Approximate values from a learned model for possibly hypothetical materials:

We ran ML-r2SCAN+rVV10 with HSE06 band edges on Fm-3m TiN(100) on C2/c Ta2O5(100) (remark: this method failed a lab check) and found that its electron injection barrier is 0.34 eV.